{"compound": "Ba₇PbHg₁₆O₂₄", "space_group": "Pmmm", "method": "ML-r2SCAN+U, with HSE06's ε∞", "static dielectric constant ε_0": 14}
{"compound": "CaMg₂As₂", "space_group": "P-3m1", "system": "(0001) slab, from the bulk band edges", "method": "ML-HSE06", "IP [eV]": 3.8}
{"compound": "ordered Sc₁.₅Al₀.₅N", "space_group": "Cmcm", "system": "(061) slab", "method": "ML-r2SCAN", "surface energy γ [J m⁻²]": 1.4}
{"compound": "a-Co₆Fe₅₃P₄Sc₃₇", "method": "ML-r2SCAN", "remark": "a learned potential made the glass", "gravimetric density [g/cc]": 5.3}
{"compound": "amorphous MgO-TiO2 (molar ratio 68:32)", "method": "ML-r2SCAN with HSE06's shift", "remark": "a learned potential made the glass; this method failed a lab check", "estimated optical band gap E_g from the Tauc plot [eV]": 4.5}
{"compound": "tetragonal HfSiS(001) contact to orthorhombic GdScO₃(001)", "method": "ML-r2SCAN+rVV10 with HSE06 band edges", "remark": "this method failed a lab check; 4f levels left out", "n-type Schottky barrier height [eV]": 3.6}
{"compound": "Y2Mo4O15", "space_group": "P21/c", "method": "ML-r2SCAN+U+rVV10", "estimated bandgap energy [eV]": 3.7}
{"compound": "Cs₂In₂(W₄O₁₀)(WO₃)₂", "space_group": "P-1", "method": "ML-r2SCAN", "bulk modulus [GPa]": 65}
{"compound": "ZrRhIrZn", "space_group": "F-43m", "system": "(110) slab", "method": "an ML model of the study of adsorption in HSE06+D4 (starting from r2SCAN's structures)", "HSE06+D4 adsorption energy of hydrogen [eV]": -1.1}
{"compound": "NiPdPtGa", "space_group": "F-43m", "method": "ML-r2SCAN", "formation energy per atom [eV atom⁻¹]": -0.4}
{"compound": "non-crystalline La₀.₆₈Si₀.₂₄Y₀.₀₈O₁.₆₂", "method": "ML-HSE06", "remark": "a learned potential made the glass", "estimated energy gap including band tails [eV]": 5.2}
{"compound": "Gd₂H₂Br₃Cl", "space_group": "P3m1", "method": "ML-r2SCAN+rVV10", "estimated bandgap energy [eV]": 3.3}
{"compound": "RhZn₂", "space_group": "Pbca", "method": "ML-r2SCAN, quasi-harmonic to first order", "mean linear thermal expansion coefficient at room temperature from r2SCAN [ppm/K]": 13}
{"compound": "CaLa16Zn4Ir3", "space_group": "I4mm", "method": "ML-r2SCAN", "shear elastic modulus [GPa]": 16}
{"compound": "In₂AsO₄I", "space_group": "P-1", "system": "F_O defect", "method": "an ML model of the study of a defect (r2SCAN+rVV10, against HSE06's band edges)", "remark": "further charges may be stable", "energy of formation of the defect with the Fermi energy at the gap centre, in the growth limit that favours it [eV]": 0.2}
{"compound": "KYTe₂", "space_group": "R-3m", "system": "Kᵢ defect", "method": "ML-DD-RSH-CAM", "remark": "further charges may be stable", "(0/+1) donor level above the valence band [eV]": 2.3}